Estimates, from a fitted model

Columns: ML-estimated band gap [eV]; ML-estimated thermal conductivity λ [W/(m K)]; ML-estimated modulus of rigidity [GPa]; ML-estimated volume per atom V₀ [Å³]; ML-estimated highest zone-centre phonon frequency [wavenumbers]
FeGa₄P₄ (iron gallium phosphide): 1.4 5.8 57 18.1 403
Ga0.98Sb1.02Te0.15: 0.68 6.8 30.3 29 230
Tb₀.₆Sc₀.₄N (terbium scandium nitride): 1.3 7.2 138 13.3 536
EuGeHgS₄: 2.3 1.1 19.4 24 396
Na₂ZnSnO₄ (sodium zinc tin oxide) (No. 121): 3.3 5.3 28.2 13.8 641
Ta0.75SnSb0.25Pb2O6.5: 3.4 1.4 53 13.9 815
Cu7GeS5I: 1.7 1.0 26.9 18.2 380
MgGa₁.₈₈Al₀.₁₂Se₄ (magnesium gallium aluminum selenide) (No. 121): 2.9 2.1 20.2 25 336
Cd0.8Al0.21In1.89Ag0.1Te4: 1.2 0.9 14.4 34 277
Ba₂NdNbTe₆ (barium neodymium niobium telluride): 0.45 0.47 18.3 34 209
CsSmS₁.₉Te₀.₁: 3.2 1.3 24.6 31 266
Ba₂SmInO₅ (barium samarium indium oxide): 3.8 1.8 45.0 17.5 646
Cs₂Nb₂P₂S₁₁: 2.2 1.0 10.3 27 642
NaI0.98O0.02: 5.6 1.4 8.7 34 134
LiCl₀.₉₄I₀.₀₆: 8.3 2.1 19.2 18.0 221
ZnCl₁.₈Br₀.₂: 5.8 1.2 8.4 26 337
MgSi3Bi2O10: 4.2 1.8 50 12.9 1077
Sr2Gd6SiS13: 2.8 0.9 33.5 22 452
CaO₀.₃S₀.₇: 4.5 8.0 45.0 20 338
Zr₀.₉Hf₀.₁NBr: 2.5 4.8 26.2 19.9 644
yttrium(III) selenide: 2.2 2.6 25.8 28 224
BaCsGaSe3: 2.9 0.69 10.9 34 259
KInS₁.₈O₀.₂: 2.9 1.3 14.1 27 469
Zn₂.₉₂Cd₀.₀₈P₂ (zinc cadmium phosphide): 1.4 3.4 35.7 18.7 357